{"compound": "monolayer WSi2N4/1T-TaS2", "method": "ML-r2SCAN+rVV10 with HSE06 band edges", "remark": "this method failed a lab check", "Schottky barrier to the conduction band [eV]": 2.18}
{"compound": "monolayer bismuth telluride/antimony(01-12)", "method": "ML-r2SCAN+rVV10 with HSE06 band edges", "remark": "this method failed a lab check", "Schottky barrier to the conduction band [eV]": -0.62}
{"compound": "monolayer gallium(II) sulfide/zirconium ditelluride", "method": "ML-r2SCAN+rVV10 with HSE06 band edges", "remark": "this method failed a lab check", "Schottky barrier to the conduction band [eV]": 1.41}
{"compound": "monolayer MoSSe (S side down) on Tl(0001)", "method": "ML-r2SCAN+rVV10 with HSE06 band edges", "remark": "this method failed a lab check", "Schottky barrier to the conduction band [eV]": 0.17}
{"compound": "monolayer α-In2Se3 (octahedral indium down)/iridium(111)", "method": "ML-r2SCAN+rVV10 with HSE06 band edges", "remark": "this method failed a lab check", "Schottky barrier to the conduction band [eV]": -0.28}
{"compound": "monolayer tungsten diselenide/niobium diselenide", "method": "ML-r2SCAN+rVV10 with HSE06 band edges", "remark": "this method failed a lab check", "Schottky barrier to the conduction band [eV]": 1.85}
{"compound": "monolayer ZrS3 on Nb2CS2", "method": "ML-r2SCAN+rVV10 with HSE06 band edges", "remark": "this method failed a lab check", "Schottky barrier to the conduction band [eV]": 1.04}
{"compound": "monolayer WSi2N4 on Cu(110)", "method": "ML-r2SCAN+rVV10 with HSE06 band edges", "remark": "this method failed a lab check", "Schottky barrier to the conduction band [eV]": 0.46}
{"compound": "monolayer indium monoselenide/tantalum diselenide", "method": "ML-r2SCAN+rVV10 with HSE06 band edges", "remark": "this method failed a lab check", "Schottky barrier to the conduction band [eV]": 1.41}
{"compound": "monolayer PdSe2 on PdTe2", "method": "ML-r2SCAN+rVV10 with HSE06 band edges", "remark": "this method failed a lab check", "Schottky barrier to the conduction band [eV]": 1.00}
{"compound": "monolayer platinum ditelluride/PdBi2", "method": "ML-r2SCAN+rVV10 with HSE06 band edges", "remark": "this method failed a lab check", "Schottky barrier to the conduction band [eV]": 0.54}
{"compound": "monolayer TiS3 on Cu(110)", "method": "ML-r2SCAN+rVV10 with HSE06 band edges", "remark": "this method failed a lab check", "Schottky barrier to the conduction band [eV]": 0.20}
{"compound": "monolayer gallium(II) sulfide/silver(111)", "method": "ML-r2SCAN+rVV10 with HSE06 band edges", "remark": "this method failed a lab check", "Schottky barrier to the conduction band [eV]": 0.46}
{"compound": "monolayer SnSe2 on Co(0001)", "method": "ML-r2SCAN+rVV10 with HSE06 band edges", "remark": "this method failed a lab check", "Schottky barrier to the conduction band [eV]": 0.12}
{"compound": "monolayer WS2 on Ag(110)", "method": "ML-r2SCAN+rVV10 with HSE06 band edges", "remark": "this method failed a lab check", "Schottky barrier to the conduction band [eV]": 0.39}
{"compound": "monolayer WSi2N4/palladium ditelluride", "method": "ML-r2SCAN+rVV10 with HSE06 band edges", "remark": "this method failed a lab check", "Schottky barrier to the conduction band [eV]": 1.73}
{"compound": "monolayer PtSe2 on Sn(100)", "method": "ML-r2SCAN+rVV10 with HSE06 band edges", "remark": "this method failed a lab check", "Schottky barrier to the conduction band [eV]": 0.71}
{"compound": "monolayer bismuth oxybromide/purple plague (111)", "method": "ML-r2SCAN+rVV10 with HSE06 band edges", "remark": "this method failed a lab check", "Schottky barrier to the conduction band [eV]": -0.49}
{"compound": "monolayer zirconium diselenide/1T-TaSe2", "method": "ML-r2SCAN+rVV10 with HSE06 band edges", "remark": "this method failed a lab check", "Schottky barrier to the conduction band [eV]": 0.26}
{"compound": "monolayer ZrSe2 on ZrSiTe", "method": "ML-r2SCAN+rVV10 with HSE06 band edges", "remark": "this method failed a lab check", "Schottky barrier to the conduction band [eV]": 0.28}
{"compound": "monolayer platinum ditelluride/lead(111)", "method": "ML-r2SCAN+rVV10 with HSE06 band edges", "remark": "this method failed a lab check", "Schottky barrier to the conduction band [eV]": 0.62}
{"compound": "monolayer platinum ditelluride/palladium(111)", "method": "ML-r2SCAN+rVV10 with HSE06 band edges", "remark": "this method failed a lab check", "Schottky barrier to the conduction band [eV]": 1.03}
{"compound": "monolayer germanium monosulfide/nickel(100)", "method": "ML-r2SCAN+rVV10 with HSE06 band edges", "remark": "this method failed a lab check", "Schottky barrier to the conduction band [eV]": 0.88}
{"compound": "monolayer germanium monosulfide/tantalum nitride (100)", "method": "ML-r2SCAN+rVV10 with HSE06 band edges", "remark": "this method failed a lab check", "Schottky barrier to the conduction band [eV]": 0.79}
{"compound": "monolayer bismuth oxyiodide/cobalt disilicide (111)", "method": "ML-r2SCAN+rVV10 with HSE06 band edges", "remark": "this method failed a lab check", "Schottky barrier to the conduction band [eV]": 0.06}
{"compound": "monolayer α-In2Se3 (octahedral indium down)/rhodium(100)", "method": "ML-r2SCAN+rVV10 with HSE06 band edges", "remark": "this method failed a lab check", "Schottky barrier to the conduction band [eV]": -0.05}
{"compound": "monolayer MoSSe (S side down) on Au(100)", "method": "ML-r2SCAN+rVV10 with HSE06 band edges", "remark": "this method failed a lab check", "Schottky barrier to the conduction band [eV]": 0.51}
{"compound": "monolayer bismuth oxybromide/zirconium silicon selenide", "method": "ML-r2SCAN+rVV10 with HSE06 band edges", "remark": "this method failed a lab check", "Schottky barrier to the conduction band [eV]": 0.06}
{"compound": "monolayer tungsten diselenide/dicalcium nitride", "method": "ML-r2SCAN+rVV10 with HSE06 band edges", "remark": "this method failed a lab check", "Schottky barrier to the conduction band [eV]": 0.58}
{"compound": "monolayer tin diselenide/chromium(100)", "method": "ML-r2SCAN+rVV10 with HSE06 band edges", "remark": "this method failed a lab check", "Schottky barrier to the conduction band [eV]": 0.36}
{"compound": "monolayer germanium monosulfide/platinum(100)", "method": "ML-r2SCAN+rVV10 with HSE06 band edges", "remark": "this method failed a lab check", "Schottky barrier to the conduction band [eV]": 0.97}